Hf2ZrO3N2 [Cmcm] by ML-r²SCAN => hole eff. mass 1.05 m_0
amorphous As₀.₄₆Te₀.₂₃Ga₀.₁₆Ge₀.₁₅ by an ML model of a learned potential => ρ 5.01 g/cm^3
Al₀.₅Ga₀.₅As/Al₀.₃₇₅Ga₀.₆₂₅As₀.₇₅P₀.₂₅ heterostructure, strained to AlAs₀.₁₈₇₅P₀.₈₁₂₅ (001) by ML-HSE06 + spin-orbit coupling (remark: this method failed a lab check) => conduction band offset (Al₀.₃₇₅Ga₀.₆₂₅As₀.₇₅P₀.₂₅ relative to Al₀.₅Ga₀.₅As) 0.01 eV
Bi₆Se₂SO₁₈ [R-3m, No. 166] by ML-r2SCAN+rVV10 => estimated Eg 2.76 eV